Estimates from a network trained on simulations for materials that may not exist (not first-principles results).

[ML-HSE06 + spin-orbit coupling] interface of In0.5625Ga0.4375As0.1875P0.8125 with GaAs1−xSbx (x = 0.4375), pseudomorphic on GaAs(001) (remark: this method failed a lab check): valence band offset E_v(In0.5625Ga0.4375As0.1875P0.8125) − E_v(GaAs0.5625Sb0.4375) = -0.9 eV